# Properties predicted by machine learning for materials that may not exist (not first-principles results)

WFe2O4 (Fd-3m), neutral Fe vacancy, Fe-rich by ML-r2SCAN+U -> change in net magnetic moment 1.11 μB
ZnCrP₂O₇ (P1̄), neutral missing Cr atom, in the chromium-rich limit by ML-r2SCAN+U -> change in net magnetic moment 2.72 μB
PbMn₂O(NbO₄)₂ (C2), neutral missing O atom, in the oxygen-rich limit by ML-r2SCAN+U -> change in net magnetic moment 0.02 μB
Y₂MoCrC₃ (Cm), neutral missing C atom, in the carbon-rich limit by ML-r2SCAN -> change in net magnetic moment 0.38 μB
SrSO₄ (P2₁/c), neutral missing O atom, in the oxygen-rich limit by ML-r2SCAN -> change in net magnetic moment -0.01 μB
Zr₉Hf₄O₃ (P6₃/mmc), neutral missing Zr atom, in the zirconium-rich limit by ML-r2SCAN -> change in net magnetic moment 0.01 μB
Co3Au5 (P4/mmm), neutral Co vacancy, Co-rich by ML-r2SCAN -> change in net magnetic moment -0.65 μB
MoO3 (P4/ncc), neutral Mo vacancy, Mo-rich by ML-r2SCAN -> change in net magnetic moment 0.03 μB
Co₈OsS₈ (Fm3̄m), neutral missing Os atom, in the osmium-rich limit by ML-r2SCAN -> change in net magnetic moment 0.02 μB
W₄Y₁₁ (P1̄), neutral missing W atom, in the tungsten-rich limit by ML-r2SCAN -> change in net magnetic moment 0.02 μB
Ba₈SO₇ (P6₃mc), neutral missing O atom, in the oxygen-rich limit by ML-r2SCAN -> change in net magnetic moment 0.00 μB
TiCo2Si2 (I4/mmm), neutral Ti vacancy, Ti-rich by ML-r2SCAN -> change in net magnetic moment 0.00 μB
CsBaNaV₂CuO₈ (P1̄), neutral missing Na atom, in the sodium-rich limit by ML-r2SCAN -> change in net magnetic moment 0.88 μB
Ni₂MnPd (Fm3̄m), neutral missing Ni atom, in the nickel-rich limit by ML-r2SCAN -> change in net magnetic moment -0.45 μB
Bi₃Pd (Pnma), neutral missing Pd atom, in the palladium-rich limit by ML-r2SCAN -> change in net magnetic moment 0.00 μB
LiPbN₃O₉ (P1̄), neutral missing N atom, in the nitrogen-rich limit by ML-r2SCAN -> change in net magnetic moment 1.04 μB